Output of a DFT surrogate (not calculations)

Calculations on the interface of Sr₀.₅Pb₀.₅Zr₀.₂₅Ti₀.₇₅O₃ with PbHf₀.₅Ti₀.₅O₃ (substrate: BaZr₀.₅Sn₀.₅O₃(001)) with an ML model of a dielectric-dependent hybrid+SOC (remark: this method failed a lab check) yield a conduction band discontinuity ΔEc (positive if higher in PbHf₀.₅Ti₀.₅O₃) of 0.54 eV. With an ML model of a dielectric-dependent hybrid+SOC, we obtain for the interface of Ba₀.₅Pb₀.₅TiO₃ with BaTiO₃ (substrate: SrSn₀.₂₅Ti₀.₇₅O₃(001)) (remark: this method failed a lab check) a conduction band discontinuity ΔEc (positive if higher in BaTiO₃) of 0.03 eV. With an ML model of a dielectric-dependent hybrid+SOC, we obtain for BaTiO3/KTa0.5Nb0.5O3 on Ba0.5Pb0.5TiO3(001) (remark: this method failed a lab check) a conduction band discontinuity ΔEc (positive if higher in KTa₀.₅Nb₀.₅O₃) of -0.19 eV. Calculations on the interface of β-Al₁.₂₅In₀.₅Ga₀.₂₅O₃ with β-AlIn₀.₂₅Ga₀.₇₅O₃ (substrate: β-Ga₂O₃(010)) with an ML model of a dielectric-dependent hybrid+SOC (remark: this method failed a lab check) yield a conduction band discontinuity ΔEc (positive if higher in β-AlIn₀.₂₅Ga₀.₇₅O₃) of 0.23 eV. With an ML model of a dielectric-dependent hybrid+SOC, we obtain for the interface of LaScO₃ with LaAl₀.₅Y₀.₅O₃ (substrate: LSAT(001)) (remark: this method failed a lab check) a conduction band discontinuity ΔEc (positive if higher in LaAl₀.₅Y₀.₅O₃) of 0.45 eV. With an ML model of a dielectric-dependent hybrid+SOC, we obtain for the interface of PbZr₀.₂₅Ti₀.₇₅O₃ with PbHfO₃ (substrate: KNbO₃(001)) (remark: this method failed a lab check) a conduction band discontinuity ΔEc (positive if higher in PbHfO₃) of 0.41 eV. With an ML model of a dielectric-dependent hybrid+SOC, we obtain for SrHfO3/K0.5Ag0.5TaO3 on KNb0.75Sb0.25O3(001) (remark: this method failed a lab check) a conduction band discontinuity ΔEc (positive if higher in K₀.₅Ag₀.₅TaO₃) of -2.21 eV. Calculations on the interface of Ba₀.₅Ca₀.₅Zr₀.₅Hf₀.₅O₃ with BiAl₀.₂₅Sc₀.₇₅O₃ (substrate: KTaO₃(001)) with an ML model of a dielectric-dependent hybrid+SOC (remark: this method failed a lab check) yield a conduction band discontinuity ΔEc (positive if higher in BiAl₀.₂₅Sc₀.₇₅O₃) of -1.01 eV.